Values estimated by a neural network (not calculations):

Task: estimate the ML model of the study of adsorption in HSE06+D4 (starting from r²SCAN's structures) result for the (100) surface of BiAlO3 (No. 12).
Answer: HSE06-D4 Ead of H 0.85 eV

Task: estimate the ML model of the study of adsorption in HSE06+D4 (starting from r²SCAN+rVV10's structures) result for the (10-1) surface of MgPaBr6 (No. 12).
Answer: HSE06-D4 Ead of H 0.57 eV

Q: What does an ML model of the study of adsorption in HSE06+D4 (starting from r²SCAN's structures) give for the (100) surface of MnZn5 (Cmmm)?
A: The HSE06-D4 adsorption energy of CO is -0.94 eV.

Task: estimate the ML-RPBE result for the (11-21) surface of Sc6FeP2 (No. 189).
Answer: DFT-RPBE CH3 adsorption energy -0.22 eV

Q: What does ML-RPBE give for the (100) surface of BaNiSnGe2 (No. 107)?
A: The nitrogen adsorption energy calculated with the RPBE functional is 0.31 eV.

Q: What does ML-RPBE give for the (110) surface of Fe2NiAl (F-43m)?
A: The hydrogen adsorption energy calculated with the RPBE functional is -0.57 eV.

Task: estimate the ML-RPBE result for the (001) surface of ordered CoAs0.25P0.75 (No. 11).
Answer: hydrogen adsorption energy calculated with the RPBE functional -0.09 eV

Q: What does an ML model of the study of adsorption in HSE06 (starting from r²SCAN's structures) give for the (203) surface of Nb12V3Ge10Au3C2 (No. 123)?
A: The CO adsorption energy (HSE06) is -2.04 eV.

Task: estimate the ML-RPBE result for the (001) surface of Mg2Bi7O15 (P21/m).
Answer: hydrogen adsorption energy calculated with the RPBE functional -1.58 eV

Q: What does ML-RPBE give for the (511) surface of FePt2Pd2 (No. 65)?
A: The nitrogen adsorption energy calculated with the RPBE functional is 0.56 eV.

Task: estimate the ML-RPBE result for the (100) surface of Ir4Pt3 (Pnma).
Answer: fluorine adsorption energy calculated with the RPBE functional 0.73 eV

Task: estimate the ML model of the study of adsorption in HSE06+D4 (starting from r²SCAN's structures) result for the (10-10) surface of Ni3Sn (No. 194).
Answer: HSE06-D4 adsorption energy of CO -2.00 eV

Q: What does ML-RPBE give for the (112) surface of YFe2InC (Cmcm)?
A: The nitrogen adsorption energy calculated with the RPBE functional is -1.05 eV.

Task: estimate the ML model of the study of adsorption in HSE06 (starting from r²SCAN's structures) result for the (112) surface of TmCoIn5 (No. 123).
Answer: Ead of F using HSE06 -1.54 eV

Q: What does an ML model of the study of adsorption in HSE06 (starting from r²SCAN+rVV10's structures) give for the (100) surface of CrNi3P4 (No. 6)?
A: The Ead of O using HSE06 is 0.16 eV.

Q: What does an ML model of the study of adsorption in HSE06 (starting from r²SCAN's structures) give for the (103) surface of Rb4OsO4 (No. 87)?
A: The CO adsorption energy (HSE06) is -1.01 eV.

Task: estimate the ML-RPBE result for the (001) surface of Sr4Y2Ti5O17 (No. 59).
Answer: hydrogen adsorption energy calculated with the RPBE functional 0.54 eV

Task: estimate the ML-RPBE result for the (10-10) surface of BaZr(BO3)2 (R-3).
Answer: hydrogen adsorption energy calculated with the RPBE functional 1.55 eV

Q: What does ML-RPBE give for the (221) surface of CaHfSn2 (No. 123)?
A: The sulfur adsorption energy calculated with the RPBE functional is -2.17 eV.

Task: estimate the ML-RPBE result for the (061) surface of TiMoTc (No. 63).
Answer: sulfur adsorption energy calculated with the RPBE functional -2.91 eV

Task: estimate the ML-r²SCAN result for the (10-14) surface of BaGdO2 (No. 166).
Answer: adsorption energy E_ads of H at the r2SCAN level -0.60 eV

Task: estimate the ML-RPBE result for the (01-15) surface of PtTe (No. 166).
Answer: hydrogen adsorption energy calculated with the RPBE functional 0.14 eV

Task: estimate the ML-RPBE result for the (10-11) surface of NaAsTe (No. 148).
Answer: nitrogen adsorption energy calculated with the RPBE functional 1.80 eV

Task: estimate the ML-RPBE result for the (100) surface of Ni8Pd16Ge23Ru (No. 1).
Answer: DFT-RPBE CO adsorption energy -0.73 eV

Q: What does ML-RPBE give for the (011) surface of FeIr6Cr5 (No. 71)?
A: The carbon adsorption energy calculated with the RPBE functional is 1.42 eV.

Q: What does ML-RPBE give for the (01-12) surface of Hf3Hg2B5 (P-3m1)?
A: The DFT-RPBE OH adsorption energy is -1.55 eV.

Q: What does an ML model of the study of adsorption in HSE06 (starting from r²SCAN+rVV10's structures) give for the (001) surface of Na2HgGeTe4 (No. 121)?
A: The CO adsorption energy (HSE06) is -0.14 eV.

Task: estimate the ML-r²SCAN result for the (0001) surface of Ta5W4 (No. 164).
Answer: adsorption energy E_ads of H at the r2SCAN level -1.00 eV

Q: What does an ML model of the study of adsorption in HSE06+D4 (starting from r²SCAN+rVV10's structures) give for the (100) surface of Ti4Os3O14 (Cmmm)?
A: The HSE06-D4 adsorption energy of CO is -1.07 eV.

Q: What does an ML model of the study of adsorption in HSE06+D4 (starting from r²SCAN's structures) give for the (010) surface of AgBeGaTe3 (No. 8)?
A: The HSE06-D4 Ead of O is 0.75 eV.

Q: What does ML-r²SCAN give for the (0001) surface of Bi3Sb2S2 (No. 166)?
A: The *COOH adsorption energy ΔE from r2SCAN is -0.24 eV.

Q: What does an ML model of the study of adsorption in HSE06+D4 (starting from r²SCAN's structures) give for the (001) surface of Sn5InS4 (No. 87)?
A: The HSE06-D4 adsorption energy of CO is -0.21 eV.